ML-r2SCAN+U gives AlCr₂O₈TlV₂ in Imm2 a bulk modulus of 152 GPa.
ML-r2SCAN+U gives AgKMnO₁₀Si₄ in P-1 (remark: without LO-TO splitting) a highest zone-center phonon frequency of 1150 cm⁻¹.
ML-GW (G₀W₀@r2SCAN) predicts that BaCa₃O₁₂Ti₂Zr₂ in P4/mmm has a predicted band gap of 4.12 eV.
ML-r2SCAN+rVV10 gives the CuZn(110)/BaSO₄(100) (baryte structure) interface (remark: this method failed a lab check) a work of separation of 0.42 J/m².
ML-r2SCAN+rVV10 gives monolayer BiOBr on IrTe2 a unrelaxed work of separation of 0.23 J/m².
ML-DFT (r2SCAN) predicts that Be₃S₄Ta₂ in P6₃/mmc has a shear modulus of 85 GPa.
ML-r2SCAN+rVV10 predicts that the CoAl(110)/SiO₂(100) (rutile structure) interface (remark: this method failed a lab check) has a work of separation of 0.29 J/m².
ML-r2SCAN with HSE06 band edges predicts that an O vacancy defect (VO) in Al₂BaO₄ in Pnma (remark: further charges may be stable) has a transition level above valence band (+1/0) of 3.93 eV.
ML-r2SCAN+rVV10 gives an isolated Al impurity in C in P6₃/mmc a heat of solution from its element of 6.03 eV.
ML-r2SCAN+rVV10 with HSE06 band edges gives Pnma BeAl2O4(101) on F-43m SrSe(110) a valence offset (film less substrate) of -2.49 eV.
ML-r2SCAN+rVV10 with HSE06 band edges predicts that the MoP(10-11)/ZnF₂(100) contact (remark: this method failed a lab check) has an electron barrier of 1.54 eV.
ML-DFT (r2SCAN) predicts that Fe₅Mg₂₁WZr₇ in I4/mmm has a resistivity at 300 K of 55 μΩ cm.